Predictions of a model fitted to DFT (not calculations)

With ML-r2SCAN + SOC, we obtain for Ra$_{2}$SbAt in R$\bar{3}$m an α (VB spin splitting) of 0.0000 eV Å.